These calculated values have been blurred a little, so none is exact

Formula & Case & Functional & Result \\
\hline
rhombohedral LaAlO3 & nearest-neighbour pair of the V_La defect and one F atom in place of a host O atom & approximate HSE06 & binding energy (positive if they attract) (F_O(+1) + v_La(-1) → F_O–v_La(0)) 0.42 eV \\
β-Ga2O3 & C_O-Cl_O complex & approximate HSE06 & fixed-charge binding energy for C_O(-2) + Cl_O(+1) → C_O–Cl_O(-1) 1.5 eV \\